1. Ti4PN2As in P-6m2, hexagonal: ML-r2SCAN ρλ 22.8 ×10⁻¹⁶ Ω m²
2. Pa2Cs2B2As4O19 in Pnma, orthorhombic: ML-r2SCAN shifted to the HSE06 gap c-axis refractive index at 589 nm 1.72
3. MgRhAg in P-6m2: ML-r2SCAN imaginary part of the dielectric function at 633 nm 18.8
4. AlTi9Sb2P2 in P-62m, hexagonal: ML-r2SCAN C12 105 GPa